Within ML-r2SCAN, the (301) surface of Nb2ZnB2 (space group P4/mbm) is found to have an E<sub>surf</sub> of 2.9 J/m².
Within ML-HSE06, C<sub>4</sub>H<sub>12</sub>CuN<sub>2</sub>O<sub>4</sub> (space group P2<sub>1</sub>/c, monoclinic) is found to have an optical dielectric constant of 2.5.
Y3ZrIr4 (space group P4/mmm) was studied in ML-r2SCAN, where its B<sub>0</sub> equals 151 GPa.
The (001) facet of copper vanadium oxide (Cu<sub>2</sub>V<sub>2</sub>O<sub>7</sub>) (space group C2/m, monoclinic) (from the bulk band edges) was studied in ML-HSE06, where its ionisation energy equals 8.4 eV.
the Sn(100)/WSi<sub>2</sub>N<sub>4</sub> monolayer contact was studied in ML-r²SCAN+rVV10, where its work per unit area to rigidly separate the interface equals 0.3 J/m².
Within ML-r²SCAN, quasi-harmonic to first order, LaAsO<sub>4</sub> (space group I4<sub>1</sub>/amd, tetragonal) is found to have a direction-averaged linear expansion coefficient α<sub>L</sub>(300 K) computed with the r2SCAN functional of 3 ppm/K.
the VN(100)/antimonene monolayer contact was studied in ML-r²SCAN+rVV10 with HSE06 band edges (remark: this method failed a lab check), where its electron barrier height equals 0.4 eV.
La<sub>2</sub>MgAg intermetallic (space group P4/mmm, tetragonal) was studied in ML-r2SCAN, where its plasma frequency ω<sub>p</sub> equals 3.6 eV.